Estimates for ideal, clean interfaces

As₂Te₃ (001) covered by ZrS (001) was studied in estimated r2SCAN+rVV10 (remark: this method failed a lab check: work of separation), where its interface separation energy equals 0.6 J/m^2.

P63/mmc Zr3Al3C5(0001) on Fm-3m YPo(100) was studied in estimated r2SCAN+rVV10, where its interface separation energy equals 1.7 J/m^2.